Machine-learning estimates, not calculations

We ran ML-estimated r2SCAN+rVV10 on I-4 Cu2ZnSnS4 (100) on P4/nmm BaHI (001) and found that its W_sep is 0.22 J m⁻².

We ran ML-estimated r2SCAN+rVV10 on Pm-3m HfRu (100) on Pnma Nb2C (100) and found that its W_sep is 5 J m⁻².

When Fm-3m Ag (111) on Pm-3m BaMoO3 (100) is calculated with ML-estimated r2SCAN+rVV10, the W_sep is 1.26 J m⁻².

When Pnma NiSi (001) on P-3m1 ZrS2 (0001) is calculated with ML-estimated r2SCAN+rVV10 (remark: this method failed a lab check: work of separation), the W_sep is 0.88 J m⁻².

We ran ML-estimated r2SCAN+rVV10 on Pm-3m HfIr3(110) on I4/mmm NbGa3(001) and found that its W_sep is 4.69 J m⁻².

When Cmce Ba2PdF6 (100) on P6_3/mmc SrAgP (10-10) is calculated with ML-estimated r2SCAN+rVV10, the W_sep is 1.3 J m⁻².

When I4/m Ti5Te4 (100) on P6_3/mmc NiSb (10-10) is calculated with ML-estimated r2SCAN+rVV10, the W_sep is 1.04 J m⁻².

We ran ML-estimated r2SCAN+rVV10 on Immm LiC(011) on P-1 Te3SeO8(001) and found that its W_sep is 0.43 J m⁻².